Surrogate-model predictions

At the ML-estimated r2SCAN+rVV10 level, orthorhombic FeB (110) on top of cubic ScAl$_3$ (100) shows an interfacial work of separation of 2.85 J/m^2.
At the ML-estimated r2SCAN+rVV10 level, P-3m1 SiTe2(0001) on Immm LiC(101) (remark: this method failed a lab check: work of separation) shows an interfacial work of separation of 0.32 J/m^2.
At the ML-estimated r2SCAN+rVV10 level, tetragonal Ta$_4$N$_5$ (001) on top of tetragonal CaO$_2$ (001) (remark: this method failed a lab check: work of separation) shows an interfacial work of separation of 4.36 J/m^2.
At the ML-estimated r2SCAN+rVV10 level, tetragonal CdZnTe$_2$ (100) [zincblende (110)] on top of tetragonal LaCuOSe (100) shows an interfacial work of separation of 0.52 J/m^2.